Calculated results with some random noise added

approximate hybrid DFT (HSE06) predicts that the (C_{N}–Vac_{N}) defect complex in β-silicon nitride (P6_3/m) has an E_b (C_{N}′ + Vac_{N}• -> (C_{N}–Vac_{N})×, positive = bound) of 1.17 eV.

approximate hybrid DFT (HSE06) gives the (C_{O}–Y_{Al}) defect complex in α-aluminium oxide (remark: C_O–Y_Al(-2) has rearranged away from the named sites) an E_b (C_{O}′′ + Y_{Al}× -> (C_{O}–Y_{Al})′′, positive = bound) of 0.87 eV.

approximate hybrid DFT (HSE06) predicts that vanadium interstitial migration in bulk 2H-tungsten diselenide (2+ charge state, unpaired electrons: 3) (remark: r2SCAN's barrier changed by -0.15 eV from the smaller supercell to the larger, so it may not be converged in the cell's size; In r2SCAN, at the lowest form or the saddle, the supercell's whole layers have slid past each other by 0.3 Å, which one atom in a real crystal can't cause, so the real barrier may differ) has an E_m in the (0 0 1) plane of 1.66 eV.

approximate hybrid DFT (HSE06) gives the (Vac_{Ga}–H_{i}) defect complex in wurtzite gallium(III) nitride a (+1/0) level relative to the valence band maximum of 0.17 eV.

approximate hybrid DFT (HSE06) gives the (Si_{Ge}–Y_{Ge}) defect complex in quartz-type germanium oxide (remark: Si_Ge–Y_Ge can rearrange into a lower defect; the host may rearrange around Si_Ge–Y_Ge(+1)) a (+1/0) level relative to the valence band maximum of 0.88 eV.

approximate hybrid DFT (HSE06) predicts that Pd migration by the interstitial mechanism in YF3 (Pnma) (orthorhombic, charge +2, unpaired electrons: 2) (remark: If the spin changes on the way, to 0 unpaired electrons, the barrier in HSE06 could be as low as 1.63 eV) has a migration barrier height along [0 1 0] of 1.53 eV.

approximate hybrid DFT (HSE06) gives the (Cl_{Te}–In_{Cd}) defect complex in zincblende cadmium telluride an E_b (Cl_{Te}• + In_{Cd}• + 2 e⁻ -> (Cl_{Te}–In_{Cd})×, positive = bound) of 0.09 eV.

approximate hybrid DFT (HSE06) gives As on C's site next to Sn on C's site in C (Fd-3m) (remark: As_C–Sn_C(0) may not be converged) an E_b (neutral defects, positive = bound) of -2.32 eV.

approximate hybrid DFT (HSE06) gives the (Li_{Zn}–Na_{Zn}) defect complex in wurtzite zinc(II) oxide (P6_3mc) (remark: a level of Li_Zn(0) may be missing; Li_Zn probably holds its hole too weakly here; a level of Na_Zn may be missing) an E_b (neutral defects, positive = bound) of 0.04 eV.

approximate hybrid DFT (HSE06) gives the (Hf_{Si}–Hf_{Si}) defect complex in α-quartz silicon dioxide an E_b (neutral defects, positive = bound) of 0.09 eV.

approximate hybrid DFT (HSE06) gives chlorine interstitial migration in zincblende zinc telluride (1- charge state) a migration barrier for 3D diffusion of 0.87 eV.

approximate hybrid DFT (HSE06) predicts that Al on Hf's site next to Sc on Hf's site in HfZrO4 (Pc) (an ordered alloy) (remark: the host may rearrange around Al_Hf–Sc_Hf(+1); the host may rearrange around Al_Hf–Sc_Hf(0)) has a (+1/0) level relative to the valence band maximum of 0.58 eV.

approximate hybrid DFT (HSE06) gives Ta on Zr's site next to interstitial H in monoclinic ZrO2 (P21/c) an E_b (Ta_{Zr}× + H_{i}′ -> (Ta_{Zr}–H_{i})′, positive = bound) of -0.05 eV.

approximate hybrid DFT (HSE06) predicts that Mg on Hf's site next to interstitial H in monoclinic HfO2 (P21/c) (remark: the host may rearrange around Mg_Hf–H_i(+1)) has an E_b (Mg_{Hf}× + H_{i}• -> (Mg_{Hf}–H_{i})•, positive = bound) of 0.64 eV.

approximate DFT (r2SCAN) predicts that gold interstitial migration in rutile stannic oxide (3+ charge state) has a migration barrier height along [0 0 1] of 0.55 eV.

approximate hybrid DFT (HSE06) gives the (Ge_{La}–N_{O}) defect complex in A-lanthanum(III) oxide (remark: the host may rearrange around Ge_La–N_O(-2)) an E_b (Ge_{La}′ + N_{O}′ -> (Ge_{La}–N_{O})′′, positive = bound) of 0.79 eV.